Task: estimate the ML-HSE result for Ba7Sr3Mo2Ir9O42 (space group P-3m1).
Answer: estimated band gap 0.76 eV